Approximate values from a learned model (not first-principles results).

Task: estimate the ML-DFT-r2SCAN result for LaOs₂ on GaAs(100).
Answer: interfacial energy -1.25 J/m²

Q: What does ML-DFT-r2SCAN give for an amorphous SiO₂–HfO₂ dielectric stack incorporating a layer of Al–Ti–O with cation fractions of 75% Al and 25% Ti (remark: a learned potential made the glass; this method failed a lab check; the HfO2 is largely crystalline)?
A: The Vth change is 0.170 V.

Task: estimate the ML-r²SCAN+rVV10 result for a-SiO₂-ZnO-Ga₂O₃ (molar ratio 75.1:19:5.8) (remark: a learned potential made the glass).
Answer: formation energy -2.66 eV/atom

Q: What does ML-HSE06 + spin-orbit coupling give for the junction between AlP and GaP₀.₈₁₂₅Sb₀.₁₈₇₅ on GaP(001) (remark: this method failed a lab check)?
A: The valence band offset (AlP relative to GaP₀.₈₁₂₅Sb₀.₁₈₇₅) is -1.25 eV.

Task: estimate the ML-r²SCAN+rVV10 result for P-43m Cu3VSe4(110) on P42/mbc SeO2(100) (remark: this method failed a lab check).
Answer: interface separation energy 0.37 J/m²

Q: What does ML-r²SCAN+rVV10 give for a (111) slab of C₂₃H₂₈NO₃P (P1) (from the bulk band edges)?
A: The ionization energy is 5.51 eV.

Task: estimate the ML-r²SCAN+rVV10 result for a rock-salt MgO(100)/orthorhombic Na₂PtO₂(001) stack (remark: this method failed a lab check).
Answer: interface separation energy 0.69 J/m²

Q: What does ML-r²SCAN+rVV10 with HSE06 band edges give for Mn_Cd in rubidium cadmium bromide (RbCdBr₃) (P6₃/mmc) (remark: further charges may be stable)?
A: The acceptor ionization energy (0/1-) is 3.79 eV.